ML estimates for real and hypothetical materials (not simulated directly).

Crystal, Space group, Theory, Remark, Result
Al0.4375Ga0.5625As/GaAs0.5Sb0.5 on InP(001), -, ML-HSE06 with spin–orbit coupling, this method failed a lab check, CBO (GaAs0.5Sb0.5 − Al0.4375Ga0.5625As) -0.15 eV
Au2InBi, Pm, ML-DFT (r2SCAN), -, estimated Eg 0.00 eV
Cs2ZnBr4, No. 62, ML-r2SCAN+rVV10 and HSE06, -, electronic part of the relative permittivity (εel) 2.87
BaMg6Zn2, No. 123, ML-vdW-DF-cx, -, formation energy from the elements -0.09 eV per atom